Neural-network predictions for materials that may not exist (not simulated directly).

Within ML-r2SCAN+rVV10, a (001)-oriented surface of Tc$_{2}$Se$_{3}$O (P$\bar{1}$, #2) is found to have an E$_{vac}$ − E$_{VBM}$ of 5.61 eV.
The (001) surface of Li4SeS (P1) was studied in ML-r2SCAN, where its E$_{vac}$ − E$_{VBM}$ equals 5.03 eV.
Within ML-r2SCAN, a (10$\bar{1}$1)-oriented surface of Cs$_{2}$Gd$_{2}$Se$_{3}$S (P3m1, #156) is found to have an E$_{vac}$ − E$_{VBM}$ of 4.26 eV.
A (01$\bar{1}$2)-oriented surface of Rb$_{2}$TiF$_{6}$ (R$\bar{3}$m, #166) was studied in ML-r2SCAN, where its E$_{vac}$ − E$_{VBM}$ equals 8.33 eV.